BiYTe3 (R3m) by ML-r2SCAN+rVV10 => elastic modulus 46 GPa
KLiFe2O4 (P-1) by ML-r2SCAN+U => elastic modulus 71 GPa
MnCr2RuO8 (Cmmm) by ML-r2SCAN+U => elastic modulus 297 GPa
Cr3Pd5CuPb (C2/m) by ML-r²SCAN => elastic modulus 140 GPa
ZrPtCd (Cmcm) by ML-r²SCAN => elastic modulus 128 GPa
ordered Ta3Te1.5S0.5 (P-1) by ML-r2SCAN+rVV10 => elastic modulus 120 GPa
InAg3Si7 (Pmma) by ML-r²SCAN => elastic modulus 101 GPa
Ti10Si3C17 (Cmcm) by ML-PBEsol => elastic modulus 395 GPa
Li4Mg4Zn4SiSe8 (P-3m1) by ML-r²SCAN => elastic modulus 76 GPa
Ti4Cu8Zn3Al (Pm-3m) by ML-r²SCAN => elastic modulus 152 GPa
CrBON (P21/c) by ML-r2SCAN+U => elastic modulus 265 GPa
Th2NiSnN (P2_1/m) by ML-r2SCAN+rVV10 => elastic modulus 114 GPa
K8Gd3Ga7PdO20 (C2/m) by ML-r²SCAN => elastic modulus 102 GPa
Ba2Pd2Ag (C2/c) by ML-r²SCAN => elastic modulus 46 GPa
ScTi2Ru3 (P4/mmm) by ML-r²SCAN => elastic modulus 250 GPa
V12Fe4NiPd (R-3m) by ML-r²SCAN => elastic modulus 209 GPa
HgInSbSe (R3m) by ML-r2SCAN+rVV10 => elastic modulus 44 GPa
GeF2 (Pnma) by ML-r2SCAN+D4 => elastic modulus 29 GPa
Y12Al3GaIr2 (P4mm) by ML-r²SCAN => elastic modulus 74 GPa
Ba4ZnGa12Ir2Au (R3m) by ML-r²SCAN => elastic modulus 74 GPa
Rh2GaSn3 (Cmmm) by ML-r²SCAN => elastic modulus 127 GPa
ordered TiSe0.5Te1.5 (C2/m) by ML-r2SCAN+rVV10 => elastic modulus 53 GPa
ordered VAs0.6P0.4 (R-3m) by ML-r²SCAN => elastic modulus 224 GPa
ZrRh4In (F-43m) by ML-r²SCAN => elastic modulus 201 GPa
Y4Ti2Mn3Cu3Mo6 (Amm2) by ML-r²SCAN => elastic modulus 125 GPa
LiCaBiN2 (Pmmm) by ML-r²SCAN => elastic modulus 68 GPa
LaHgZn2Sb (Imm2) by ML-r²SCAN => elastic modulus 71 GPa
(N2H5)4(Mn4O12) (P-1) by ML-r2SCAN+rVV10 => elastic modulus 35 GPa
Sr2Mg5Zn6Sn4Ir (C2/m) by ML-r²SCAN => elastic modulus 81 GPa
Sc4NbS8 (R-3m) by ML-r²SCAN => elastic modulus 93 GPa
KTa8Mo4N16 (I-4m2) by ML-r2SCAN+rVV10 => elastic modulus 313 GPa
SnCl2 (R-3m) by ML-r2SCAN+rVV10 => elastic modulus 20 GPa